- Ta6MnAl (space group Pm-3), (321) surface: ML-r²SCAN+rVV10 vacuum work function 4.03 eV
- hexagonal Pt1 Re1 S3 Se3 W1 (space group P63): ML-r²SCAN+rVV10 formation energy per atom -0.58 eV/atom
- Na6VO5Br (space group F-43m): ML-r²SCAN hole effective mass 27.3 mₑ
- rhombohedral Al1 Bi1 Mg2 N6 Sr4 (space group R3): ML-r²SCAN shear modulus of elasticity 45.5 GPa
- orthorhombic As1 N3 Zn2 (space group Cmc21), neutral Vac(As) center, arsenic-rich environment: ML-r²SCAN E_f 5.41 eV
- amorphous Si55B36La9 oxynitride with 95% N: ML-r²SCAN+rVV10 (remark: a learned potential made the glass) density ρ 3.28 g/cc
- SrMn2F6 (space group P-31m): ML-r²SCAN+U hole effective mass 13.6 mₑ
- a-Ge14.5In14.5Ga8.2O62.9: ML-r²SCAN (remark: a learned potential made the glass) DC dielectric constant 11.8